Surrogate-model predictions

Crystal  Space group  System  Theory  Remark  Result
wurtzite AlN  -  nearest-neighbour configuration of Si on the Al sublattice and the Ni interstitial  ML-HSE06  shallow levels aren't counted  transition level for +3/+2 relative to the VBM 0.44 eV
α-Al2O3  -  interstitial C next to interstitial F  ML-estimated HSE06  -  binding energy (positive if they attract) (C_i(+4) + F_i(-1) → C_i–F_i(+3)) 2.93 eV
crystalline InGaZnO4, with Ga and Zn ordered in rows  -  Si_In-Zr_Ga pair  estimated HSE06  -  binding energy with pair and constituents neutral -0.05 eV
α-quartz SiO2  -  single Ge atom replacing Si with the Ba_Si substitutional defect as its nearest neighbour  surrogate HSE06  shallow levels aren't counted  0/-1 thermodynamic level below the CBM 5.05 eV
diamond cubic Si  Fd-3m  single Cr interstitial and one Cl atom in an interstitial position side by side  surrogate HSE06  -  complex binding energy for total charge 0 1.07 eV
rutile TiO2  -  Be on Ti's site next to interstitial N  ML-predicted HSE06  shallow levels aren't counted  ε(+3/+1) above the valence band maximum 0.83 eV
BN  F-43m  +1 state of Au interstitial, zinc-blende  surrogate HSE06  -  migration energy 1.27 eV
wurtzite GaN  -  complex of a C atom occupying a N site and F replacing a N atom  ML-estimated HSE06  shallow levels aren't counted  ε(+1/-1) referenced to the valence band edge 3.03 eV
monoclinic HfO2  -  Na on Hf's site next to Sr on Hf's site  estimated HSE06  shallow levels aren't counted  ε(-3/-5) referenced to the valence band edge 2.54 eV
cubic Sc2O3  Ia-3  Ge_Sc-Ti_Sc complex  surrogate HSE06  -  binding energy with pair and constituents neutral 1.18 eV
4H-SiC  -  Ag on Si's site next to P on Si's site  surrogate HSE06  -  fixed-charge binding energy (q = 0) 0.71 eV
orthorhombic NiSi  -  Ag on Ni moving with a neighbouring V_Ni  estimated r2SCAN  -  long-range migration barrier 2.48 eV